Machine-learning estimates, not calculations

Calculations on aluminum phosphide (110) (F-43m)/silver oxide (110) (Pn-3m) with ML-predicted r2SCAN+rVV10 yield a work of separation of 2.8 J/m^2. With ML-predicted r2SCAN+rVV10, we obtain for Pnma GdGaO3(100) on P21/m PbTi3O7(100) a work of separation of 1.7 J/m^2. With ML-predicted r2SCAN+rVV10, we obtain for cesium (100) (Im-3m)/sodium bromide (100) (Fm-3m) (remark: this method failed a lab check: work of separation) a work of separation of 0.3 J/m^2. With ML-predicted r2SCAN+rVV10, we obtain for iron monostannide (20-21) (P6/mmm)/gallium oxide (01-12) (R-3c) (remark: this method failed a lab check: work of separation) a work of separation of 1.3 J/m^2. With ML-predicted r2SCAN+rVV10, we obtain for platinum (111) (Fm-3m)/TaRu (101) (P4/mmm) a work of separation of 5.6 J/m^2. Calculations on chromium tetraboride (101) (Pnnm)/Ba3GeO (010) (Pnma) with ML-predicted r2SCAN+rVV10 (remark: this method failed a lab check: work of separation) yield a work of separation of 1.1 J/m^2. Calculations on strontium (10-11) (P63/mmc)/thorium oxytelluride (001) (P4/nmm) with ML-predicted r2SCAN+rVV10 (remark: this method failed a lab check: work of separation) yield a work of separation of 1 J/m^2. With ML-predicted r2SCAN+rVV10, we obtain for tantalum nitride (10-11) (P-6m2)/YMg (100) (Pm-3m) a work of separation of 3.2 J/m^2.